Estimated by a model fitted to DFT

According to ML-HSE06, the (B_{Hf}–Ca_{Hf}) defect complex in monoclinic HfO2 [P21/c] has a binding energy (positive if they attract) (between neutral defects) of 1.54 eV.
According to ML-predicted HSE06, Be on Al's site next to Sc on Al's site in wurtzite AlN [P63mc] (remark: shallow levels aren't counted) has a transition level above valence band (0/-1) of 1.04 eV.
At the estimated HSE06 level, the (Be_{Si}–Sn_{C}) defect complex in 4H-CSi shows a binding energy (positive if they attract) (Be_Si(-1) + Sn_C(0) → Be_Si–Sn_C(-1)) of 2.12 eV.
According to ML-HSE06, the (La_{Al}–Y_{Al}) defect complex in theta-Al2O3 (remark: shallow levels aren't counted) has a transition level above valence band (+2/+1) of 0.19 eV.
According to ML-r²SCAN, Ti interstitial migration in zinc-blende GaSb (charge state +4) has a migration barrier of 1.4 eV.
According to ML-estimated HSE06, the (F_{O}–Nb_{Mg}) defect complex in MgO [Fm-3m] has a binding energy (positive if they attract) (between neutral defects) of 0.64 eV.
According to ML-predicted HSE06, the (Au_{Si}–Cl_{i}) defect complex in diamond cubic Si [Fd-3m] (remark: shallow levels aren't counted) has a transition level below conduction band (+1/0) of 0.86 eV.
According to estimated HSE06, the (Ag_{Zn}–I_{O}) defect complex in zincite (OZn) has a binding energy (positive if they attract) (Fermi level at the conduction band's bottom) of 0.9 eV.
According to ML-estimated HSE06, the (P_{O}–N_{i}) defect complex in ordered Hf0.5Zr0.5O2 [Pc] (ordered alloy) has a binding energy (positive if they attract) (between neutral defects) of 1.86 eV.
According to ML-estimated HSE06, Fe interstitial migration in monoclinic O2Zr (charge state +2) has a migration barrier of 3.14 eV.
At the estimated HSE06 level, Sn interstitial migration in zircon-type O4SiZr (charge state +2) shows a migration barrier of 0.55 eV.
According to estimated r²SCAN, N migration by the interstitial mechanism in BAs [F-43m] (zinc-blende, charge 0) has a migration barrier of 1.56 eV.
At the ML-HSE06 level, the (Cr_{i}–K_{i}) defect complex in cubic AsGa shows a binding energy (positive if they attract) (Cr_i(0) + K_i(+1) → Cr_i–K_i(+1)) of 0.26 eV.
According to surrogate HSE06, the (Si_{Ga}–Li_{i}) defect complex in beta-Ga2O3 [C2/m] has a binding energy (positive if they attract) (between neutral defects) of -0.36 eV.
According to estimated HSE06, Zn on Si's site next to interstitial Mn in beta-Si3N4 [P63/m] (remark: shallow levels aren't counted) has a transition level above valence band (+1/0) of 1.02 eV.
According to ML-predicted HSE06, the (Ge_{La}–N_{i}) defect complex in hexagonal La2O3 [P-3m1] has a binding energy (positive if they attract) (Ge_La(-1) + N_i(-1) → Ge_La–N_i(-2)) of 0.72 eV.
According to surrogate HSE06, the (Cu_{i}–Cu_{i}) defect complex in α-quartz O2Si has a binding energy (positive if they attract) (Fermi level at mid-gap) of -0.91 eV.
At the ML-predicted HSE06 level, the (Fe_{Ga}–Si_{N}) defect complex in wurtzite GaN shows a binding energy (positive if they attract) (Fe_Ga(0) + Si_N(+3) + h⁺ → Fe_Ga–Si_N(+4)) of 1.8 eV.
According to ML-estimated r²SCAN, diffusion of the F_{O}-V_{O} complex in rutile O2Ti (charge state +1) has a migration barrier of 1.8 eV.